Task: estimate the ML-PBEsol result for SrZr2N3 [P-3m1, no. 164].
Answer: estimated band gap 0.0 eV

Task: estimate the ML-r2SCAN+rVV10 result for Rb2TlPaSe4 [Cmc2_1, no. 36].
Answer: estimated band gap 1.4 eV

Q: What does ML-r2SCAN give for ScTiNi2 [Pmmn, no. 59]?
A: The estimated band gap is 0.0 eV.

Task: estimate the ML-r2SCAN result for Ca4Mg3Ag2Yb3As8 [P3m1].
Answer: estimated band gap 0.0 eV

Task: estimate the ML-r2SCAN result for Ta2NiRu [I4/mmm, no. 139].
Answer: estimated band gap 0.0 eV

Q: What does ML-r2SCAN give for ZrCo6Si4 [P63]?
A: The estimated band gap is 0.0 eV.

Q: What does ML-r2SCAN give for MgZr4Co2In4 [P2/m, no. 10]?
A: The estimated band gap is 0.0 eV.

Task: estimate the ML-r2SCAN result for Ti3Au2B4 [I4/mmm, no. 139].
Answer: estimated band gap 0.0 eV

Task: estimate the ML-r2SCAN+rVV10 result for La2ZrS5 [Pnma, no. 62].
Answer: estimated band gap 1.5 eV

Task: estimate the ML-r2SCAN+rVV10 result for GeO [P63mc].
Answer: estimated band gap 1.8 eV

Task: estimate the ML-r2SCAN result for YMn7Fe5 [Cm].
Answer: estimated band gap 0.0 eV

Task: estimate the ML-r2SCAN result for MgPd2Ir [Cmmm, no. 65].
Answer: estimated band gap 0.0 eV

Q: What does ML-r2SCAN+U give for Mg2Fe3CoO8 [Fd-3m, no. 227]?
A: The estimated band gap is 1.9 eV.

Q: What does ML-r2SCAN+rVV10 give for CsTl4Cl5 [Immm, no. 71]?
A: The estimated band gap is 3.1 eV.

Q: What does ML-r2SCANh give for Ba8Sr8Ti15GeO48 [I4mm, no. 107]?
A: The estimated band gap is 3.1 eV.

Q: What does ML-r2SCAN+U give for In2MoSbO8 [Cmmm, no. 65]?
A: The estimated band gap is 1.8 eV.